Predictions of a model fitted to DFT (not simulated directly):

| crystal | theory | remark | p-type Schottky barrier height [eV] |
|---|---|---|---|
| PtBi/Si(100) | ML-r2SCAN with HSE06 band edges | this method failed a lab check | 0.43 |
| LaPd3/Si(111) | ML-r2SCAN with HSE06 band edges | this method failed a lab check | 0.52 |
| MoNi3/Si(110), with interfacial S | ML-r2SCAN with HSE06 band edges | this method failed a lab check | 0.67 |
| Ti3Ir on diamond(111) | ML-r2SCAN with HSE06 band edges | this method failed a lab check | 1.38 |
| HfSi/ZnO(10-10) | ML-r2SCAN with HSE06 band edges | this method failed a lab check | 2.75 |
| Ca2In on AlN(0001) | ML-r2SCAN with HSE06 band edges | this method failed a lab check | 3.29 |
| HfNi2Si2/GaN(10-10) | ML-r2SCAN with HSE06 band edges | this method failed a lab check | 2.54 |
| Zr2Ga/α-Ga2O3(0001) | ML-r2SCAN with HSE06 band edges | this method failed a lab check | 4.65 |
| YH2/O-terminated diamond(110) | ML-r2SCAN with HSE06 band edges | this method failed a lab check | 1.88 |
| CaGe2/4H-SiC(0001) | ML-r2SCAN with HSE06 band edges | this method failed a lab check | 1.95 |
| TiIr/H-terminated diamond(110) | ML-r2SCAN with HSE06 band edges | this method failed a lab check | 0.59 |
| PtBi/4H-SiC(0001) | ML-r2SCAN with HSE06 band edges | this method failed a lab check | 1.57 |
| YB2/Ge(110) | ML-r2SCAN with HSE06 band edges | this method failed a lab check | 0.06 |
| Zr2Ag on ZnS(001) | ML-r2SCAN with HSE06 band edges | this method failed a lab check | 2.48 |
| CaSi2/H-terminated diamond(110) | ML-r2SCAN with HSE06 band edges | this method failed a lab check | 0.96 |
| PtBi2/Si(100) | ML-r2SCAN with HSE06 band edges | this method failed a lab check | 0.44 |
| Pt3Zn/ZnO(000-1) | ML-r2SCAN with HSE06 band edges | this method failed a lab check | 2.19 |
| Nb2Se3 on O-terminated diamond(111) | ML-r2SCAN with HSE06 band edges | this method failed a lab check | 1.89 |
| ScAg4/AlGaN2(000-1) | ML-r2SCAN with HSE06 band edges | this method failed a lab check | 2.48 |
| Yb/GaN(000-1) | ML-r2SCAN with HSE06 band edges | this method failed a lab check | 2.50 |
| LaCu2/4H-SiC(0001) | ML-r2SCAN with HSE06 band edges | this method failed a lab check | 1.91 |
| VNi3 on CdS(0001) | ML-r2SCAN with HSE06 band edges | this method failed a lab check | 2.22 |
| Ru2Si/AlN(0001) | ML-r2SCAN with HSE06 band edges | this method failed a lab check | 2.95 |
| TiZn2 on CdSe(0001) | ML-r2SCAN with HSE06 band edges | this method failed a lab check | 1.89 |